Calculated results with some random noise added

Task: estimate the approximate HSE06 result for Ta on Hf's site next to interstitial N in monoclinic HfO2 (space group P21/c) (remark: Ta_Hf–N_i can rearrange into a lower defect; N_i can rearrange into a lower defect).
Answer: binding energy (positive if they attract) (Ta_Hf(+1) + N_i(-1) → Ta_Hf–N_i(0)) 0.4 eV

Q: What does approximate HSE06 give for a nearest-neighbor pair of Zn at an Al site and C at an Al site in sapphire (Al2O3)?
A: The binding energy (attraction positive) for C_Al(0) + Zn_Al(-1) → C_Al–Zn_Al(-1) is 0.32 eV.

Task: estimate the approximate HSE06 result for an extra N atom between lattice sites and Si substituting for Al side by side in wurtzite AlN.
Answer: fixed-charge binding energy (q = +2) -0.65 eV

Q: What does approximate HSE06 give for an extra C atom between lattice sites and H at an interstitial site side by side in 4H-SiC?
A: The binding energy (positive if they attract) (between neutral defects) is 3.64 eV.

Task: estimate the approximate HSE06 result for the 1NN complex of the N_O substitutional defect with a vacancy on the O sublattice in rhombohedral LaAlO3 (space group R-3c).
Answer: binding energy (positive if they attract) (N_O(-1) + v_O(+2) → N_O–v_O(+1)) 0.64 eV

Q: What does approximate HSE06 give for C on B's site next to interstitial H in BN (space group F-43m)?
A: The binding energy for E_F pinned at the valence band's top is -0.51 eV.

Task: estimate the approximate HSE06 result for substitutional N on the O sublattice next to a vacancy on the O site in Cu2O (space group Pn-3m).
Answer: binding energy (Fermi level at the valence band's top) -0.45 eV

Q: What does approximate HSE06 give for a complex of arsenic substituting for silicon and substitutional antimony on the silicon sublattice in SiGe, ordered as zinc blende (the real alloy is random)?
A: The binding energy for all-neutral constituents is -0.03 eV.

Task: estimate the approximate HSE06 result for the Bi_Si-Sn_Si complex in silicon.
Answer: binding energy (positive if they attract) (Bi_Si(+1) + Sn_Si(0) → Bi_Si–Sn_Si(+1)) 0.55 eV

Q: What does approximate HSE06 give for Ga on the Sb sublattice with the Sb vacancy as its nearest neighbour in cubic GaSb (remark: Ga_Sb–v_Sb can rearrange into a lower defect; v_Sb can rearrange into a lower defect)?
A: The complex binding energy for total charge -1 is 0.93 eV.

Q: What does approximate HSE06 give for substitutional Ca on the Y sublattice paired with Ca on the Y site in bixbyite Y2O3?
A: The reaction energy gain for Ca_Y(-1) + Ca_Y(-1) → Ca_Y–Ca_Y(-2) is -0.37 eV.

Q: What does approximate HSE06 give for the nearest-neighbour configuration of the Si-on-As substitution and the As vacancy in zinc-blende GaAs (space group F-43m) (remark: v_As can rearrange into a lower defect)?
A: The charge-neutral pair binding energy is 1.78 eV.

Task: estimate the approximate HSE06 result for C on S's site next to W on Mo's site in molybdenite (MoS2) (space group P63/mmc).
Answer: binding energy of the pair in charge state 0 -0.23 eV

Q: What does approximate HSE06 give for a nearest-neighbor pair of Sb replacing a Ge atom and a C atom occupying a Ge site in diamond-cubic Ge?
A: The energy gain upon C_Ge(0) + Sb_Ge(+1) → C_Ge–Sb_Ge(+1) is 0.08 eV.

Task: estimate the approximate HSE06 result for Mg substituting for Zr adjacent to the Ge_Zr substitutional defect in monoclinic ZrO2.
Answer: defect-pair binding energy for Ge_Zr(-2) + Mg_Zr(-2) → Ge_Zr–Mg_Zr(-4) -0.25 eV

Task: estimate the approximate HSE06 result for a complex of substitutional As on the C sublattice and substitutional Sn on the C sublattice in C (space group Fd-3m) (remark: As_C–Sn_C(0) may not be converged).
Answer: energy gain upon As_C(0) + Sn_C(0) → As_C–Sn_C(0) -1.76 eV

Q: What does approximate HSE06 give for Sb on the Ge sublattice and substitutional As on the Ge site on neighbouring sites in argutite (GeO2)?
A: The complex binding energy, As_Ge(-1) + Sb_Ge(+1) → As_Ge–Sb_Ge(0) is 0.53 eV.

Task: estimate the approximate HSE06 result for Si on Sc's site next to a vacancy of O in cubic Sc2O3.
Answer: binding energy (positive if they attract) (Si_Sc(-1) + v_O(0) → Si_Sc–v_O(-1)) 1.5 eV

Task: estimate the approximate HSE06 result for the F_O-V_O pair in wurtzite BeO.
Answer: energy lowering upon pairing, F_O(0) + v_O(0) → F_O–v_O(0) 0.64 eV

Q: What does approximate HSE06 give for the Na-on-Ca substitution immediately neighbouring one F atom in an interstitial position in fluorite CaF2?
A: The binding energy (positive if they attract) (Na_Ca(-1) + F_i(-1) → Na_Ca–F_i(-2)) is -1.13 eV.

Q: What does approximate HSE06 give for a nearest-neighbor pair of interstitial Li and Mg substituting for Zn in wurtzite ZnO?
A: The binding energy, neutral complex from neutral partners is -0.28 eV.

Q: What does approximate HSE06 give for the 1NN complex of one Si atom in place of a host Ga atom with one Cd atom in place of a host Ga atom in wurtzite GaN?
A: The binding energy in the neutral charge state is 3.51 eV.

Task: estimate the approximate HSE06 result for a complex of a N atom occupying an O site and a Zn_Ga substitution in beta-Ga2O3 (space group C2/m).
Answer: association energy for N_O(+1) + Zn_Ga(-1) → N_O–Zn_Ga(0) 0.56 eV

Task: estimate the approximate HSE06 result for one H atom in an interstitial position next to an interstitial H atom in zinc-blende ZnSe.
Answer: Fermi-level-dependent binding energy at the conduction band's bottom 1.25 eV

Q: What does approximate HSE06 give for Li on Mg's site next to Na on Mg's site in periclase (MgO)?
A: The binding energy of the complex formed via Li_Mg(0) + Na_Mg(-1) → Li_Mg–Na_Mg(-1) is -0.02 eV.

Task: estimate the approximate HSE06 result for the first-neighbour pair formed by Te occupying one P site and a single P vacancy in 3C-GaP (remark: Te_P–v_P can rearrange into a lower defect; v_P can rearrange into a lower defect).
Answer: binding energy (attraction positive) for Te_P(+1) + v_P(+1) → Te_P–v_P(+2) 0 eV

Q: What does approximate HSE06 give for C at a N site next to substitutional P on the Si sublattice in β-Si3N4?
A: The binding energy, neutral complex from neutral partners is 4.09 eV.

Q: What does approximate HSE06 give for a complex of a vacant O site and a vacant Sn site in rutile SnO2 (space group P42/mnm) (remark: v_O–v_Sn can rearrange into a lower defect; v_Sn can rearrange into a lower defect)?
A: The binding energy associated with v_O(+1) + v_Sn(-3) → v_O–v_Sn(-2) is 4.5 eV.

Task: estimate the approximate HSE06 result for Si on In's site next to a vacancy of O in bixbyite In2O3.
Answer: binding energy (positive if they attract) (Si_In(+1) + v_O(+2) → Si_In–v_O(+3)) 1.09 eV

Q: What does approximate HSE06 give for a Ti atom occupying a Hf site beside substitutional Al on the Si sublattice in zircon-type HfSiO4?
A: The energy gain upon Al_Si(-1) + Ti_Hf(0) → Al_Si–Ti_Hf(-1) is -0.14 eV.

Task: estimate the approximate HSE06 result for Sn on In's site next to interstitial F in InGaZnO4 (space group P2/m) (an ordered alloy) (remark: Sn_In–F_i(+2) can rearrange into a lower defect; Sn_In–F_i can rearrange into a lower defect; F_i can rearrange into a lower defect).
Answer: binding energy at E_F = the valence band's top -0.48 eV

Q: What does approximate HSE06 give for the Sc_Hf-V_O pair in HfZrO4 (space group Pc) (an ordered alloy)?
A: The binding energy (positive if they attract) (Sc_Hf(-1) + v_O(-1) → Sc_Hf–v_O(-2)) is -0.35 eV.